Surrogate-model predictions for materials that may not exist.

When the (113) facet of calcium iridium silicide (Ca2Ir5Si3) (#99) is calculated with ML-DFT-r2SCAN, the surface energy is 1.8 J/m². When the (11-20) surface of GaMo4S8 (R3m) is calculated with ML-DFT-r2SCAN, the surface energy is 0.8 J/m². We ran ML-DFT-r2SCAN on the (10-14) facet of rhenium platinum germanide (Re2Pt2Ge) (#166) and found that its surface energy is 1.5 J/m². We ran ML-r2SCAN+rVV10 on the (01-12) facet of CN4V2W3 (#156) and found that its surface energy is 3.4 J/m². We ran ML-DFT-r2SCAN on the (102) facet of zinc tin arsenide (ZnSnAs2) (#122) and found that its surface energy is 0.7 J/m². We ran ML-DFT-r2SCAN on the (101) surface of ScZnRu (P4/mmm) and found that its surface energy is 1.8 J/m². We ran ML-r2SCAN+rVV10 on the (010) facet of HNOZr (#62) and found that its surface energy is 0.9 J/m². When the (01-13) surface of Ho2ScMoAl4Os4 (P3m1) is calculated with ML-DFT-r2SCAN, the surface energy is 1.9 J/m². When the (0001) facet of potassium aluminum oxide (KAlO2) (#194) is calculated with ML-DFT-r2SCAN, the surface energy is 0.8 J/m². When the (10-17) facet of barium cadmium tin oxide (BaCdSn2O6) (#146) is calculated with ML-DFT-r2SCAN, the surface energy is 1.0 J/m². We ran ML-DFT-r2SCAN on the (001) facet of barium aluminum titanium oxide (Ba3Al6Ti2O16) (#5) and found that its surface energy is 1.2 J/m². When the (21-31) facet of intermetallic SrPd5 (#191) is calculated with ML-DFT-r2SCAN, the surface energy is 1.4 J/m². We ran ML-rev-vdW-DF2 on the (0001) facet of titanium telluride (TiTe2) (#164) and found that its surface energy is 0.2 J/m². We ran ML-DFT-PBEsol on the (130) facet of intermetallic TaZnSn2 (#65) and found that its surface energy is 1.0 J/m². When the (110) facet of AsNbPd2Se8Y5 (#15) is calculated with ML-r2SCAN+rVV10, the surface energy is 0.8 J/m². We ran ML-r2SCAN+rVV10 on the (110) surface of Cs3ZnPb2Sn2 (Pmmn) and found that its surface energy is 0.3 J/m². We ran ML-DFT-PBEsol on the (201) surface of Sc2HfSi2 (P4/mbm) and found that its surface energy is 1.8 J/m². When the (10-2) facet of ordered Sr0.5Ca0.5H2 (#14) is calculated with ML-DFT-r2SCAN, the surface energy is 0.5 J/m². When the (112) facet of ordered Hg0.25Cd0.75Se (#115) is calculated with ML-r2SCAN+rVV10, the surface energy is 0.4 J/m². When the (001) facet of lithium iron nitride (Li7FeN4) (#11) is calculated with ML-DFT-r2SCAN, the surface energy is 0.7 J/m². When the (10-11) surface of Ti2ZnAl3 (R-3m) is calculated with ML-DFT-r2SCAN, the surface energy is 1.7 J/m². We ran ML-DFT-r2SCAN on the (110) facet of intermetallic LiMg2Al2 (#129) and found that its surface energy is 0.8 J/m². When the (010) facet of copper manganese palladium telluride (Cu2MnPdTe4) (#7) is calculated with ML-r2SCAN+rVV10, the surface energy is 0.4 J/m². We ran ML-DFT-r2SCAN on the (001) facet of GeHf3O (#63) and found that its surface energy is 1.9 J/m². When the (023) facet of lanthanum rhodium silicide (LaRhSi2) (#63) is calculated with ML-DFT-r2SCAN, the surface energy is 1.3 J/m². We ran ML-DFT-r2SCAN on the (001) facet of strontium palladium silicide (Sr3Pd4Si4) (#71) and found that its surface energy is 1.0 J/m². When the (001) facet of intermetallic Ir3Zn (#44) is calculated with ML-DFT-r2SCAN, the surface energy is 2.2 J/m². When the (010) facet of yttrium silver palladium oxide (YAg3PdO4) (#15) is calculated with ML-r2SCAN+rVV10, the surface energy is 1.2 J/m². We ran ML-DFT-r2SCAN on the (101) facet of CrMgO10Si4 (#130) and found that its surface energy is 1.1 J/m². We ran ML-DFT-r2SCAN on the (11-22) facet of strontium mercury niobium oxide (Sr3HgNb2O9) (#164) and found that its surface energy is 0.8 J/m². When the (010) facet of calcium nickel rhodium germanide (Ca2NiRhGe4) (#38) is calculated with ML-DFT-r2SCAN, the surface energy is 1.0 J/m². We ran ML-DFT-r2SCAN on the (110) facet of strontium palladium tantalum oxide (Sr8Pd23TaO32) (#44) and found that its surface energy is 1.5 J/m².